ML estimates for real and hypothetical materials (not simulated directly).

Crystal	Space group	System	Method	Remark	(0/-) acceptor level above the valence band [eV]
CO2	P3121	Si on C's site	ML-HSE06	further charges may be stable	7.34
Cu2Al2SeO3	C2	copper antisite on the aluminum site (Cu(Al))	ML-r²SCAN with HSE06 band edges	further charges may be stable	1.02
FeAs4	C222_1	oxygen replacing arsenic (O(As))	ML-HSE06	further charges may be stable	1.04
LaMg2NbN4	Pmn2_1	selenium replacing nitrogen (Se(N))	ML-r²SCAN with HSE06 band edges	further charges may be stable	3.18
SrZr4(AsO4)6	R-3	nitrogen replacing oxygen (N(O))	ML-r²SCAN with HSE06 band edges	further charges may be stable	2.84
La2Ti2SiO9	C2/m	Eu on La's site	ML-HSE06	further charges may be stable	2.98
K2Y2UTe6	C2/m	yttrium-site vacancy (V(Y))	ML-r²SCAN+rVV10 with HSE06 band edges	further charges may be stable	0.65
Hf3SiO8	I-42m	V on Hf's site	ML-r²SCAN with HSE06 band edges	further charges may be stable	2.94